Bi12PdO20 (I23)
functional: ML-r2SCAN
mass density: 9.2 g/cm^3